silver (111)/monolayer zirconium nitride chloride contact; ML-r²SCAN+rVV10; unrelaxed work of separation: 0.42 J/m²
ruthenium dioxide (110)/monolayer MoSi₂N₄ contact; ML-r²SCAN+rVV10; unrelaxed work of separation: 0.39 J/m²
monolayer antimonene on Ru(10-11); ML-r²SCAN+rVV10; unrelaxed work of separation: 2.75 J/m²
monolayer α-In2Se3 (octahedral In down) on Ru(11-20); ML-r²SCAN+rVV10; unrelaxed work of separation: 4.66 J/m²
tantalum diselenide/monolayer bismuth telluride contact; ML-r²SCAN+rVV10; unrelaxed work of separation: 0.27 J/m²
vanadium (110)/monolayer α-In₂Se₃ (octahedral indium down) contact; ML-r²SCAN+rVV10; unrelaxed work of separation: 6.05 J/m²
palladium (100)/monolayer zirconium disulfide contact; ML-r²SCAN+rVV10; unrelaxed work of separation: 1.79 J/m²
tantalum nitride (100)/monolayer palladium disulfide contact; ML-r²SCAN+rVV10; unrelaxed work of separation: 3.94 J/m²
monolayer Bi2Se3 on Nb(110); ML-r²SCAN+rVV10; unrelaxed work of separation: 5.31 J/m²
yttrium (0001)/monolayer bismuth oxyiodide contact; ML-r²SCAN+rVV10; unrelaxed work of separation: 1.30 J/m²
nickel (100)/monolayer tin selenide contact; ML-r²SCAN+rVV10; unrelaxed work of separation: 2.90 J/m²
zirconium silicon selenide/monolayer palladium diselenide contact; ML-r²SCAN+rVV10; unrelaxed work of separation: 0.27 J/m²
monolayer Bi2Se3 on Cu(110); ML-r²SCAN+rVV10; unrelaxed work of separation: 1.64 J/m²
monolayer Sb2Te3 on TiSe2; ML-r²SCAN+rVV10; unrelaxed work of separation: 0.27 J/m²
rhodium (111)/monolayer α-In₂Se₃ (octahedral indium down) contact; ML-r²SCAN+rVV10; unrelaxed work of separation: 1.82 J/m²
1T-TaS₂/monolayer platinum disulfide contact; ML-r²SCAN+rVV10; unrelaxed work of separation: 0.28 J/m²